Surrogate-model predictions

ML-predicted HSE06 run on alpha-aluminum oxide [R-3c], C-F pair (C_{i}–F_{i}) finished: pairing energy ((C_{i}-F_{i})[0] from C_{i}[+1] + F_{i}[−1], isolated defects minus complex) = 1.28 eV
estimated HSE06 run on wurtzite BeO [P63mc], Cl on O's site next to Ge on Be's site finished: pairing energy ((Cl_{O}-Ge_{Be})[−2] from Cl_{O}[0] + Ge_{Be}[−2], isolated defects minus complex) = 3.18 eV
ML-predicted HSE06 run on α-quartz germania [P3_121], I-Y pair (I_{O}–Y_{Ge}) finished: pairing energy ((I_{O}-Y_{Ge})[+1] from I_{O}[+1] + Y_{Ge}[0], isolated defects minus complex) = 1.81 eV
ML-estimated HSE06 run on low quartz (silicon dioxide), Fe-C pair (Fe_{Si}–C_{i}) (remark: shallow levels aren't counted) finished: (−1/−2) thermodynamic transition level above the valence band edge = 6.55 eV
ML-HSE06 run on 2H-tungsten diselenide, Mo-Zr pair (Mo_{W}–Zr_{W}) finished: pairing energy (Fermi level at the valence band maximum, isolated defects minus complex) = -0.05 eV
surrogate r²SCAN run on bcc niobium metal, diffusion of interstitial He finished: migration barrier = 0.12 eV
estimated HSE06 run on rhombohedral LAO [R-3c], P-Sr pair (P_{La}–Sr_{La}) finished: pairing energy (neutral pair from neutral constituents, isolated defects minus complex) = 2.86 eV
ML-predicted HSE06 run on β-silicon nitride, Be-C pair (Be_{Si}–C_{i}) finished: pairing energy ((Be_{Si}-C_{i})[−2] from Be_{Si}[−2] + C_{i}[0], isolated defects minus complex) = 0.94 eV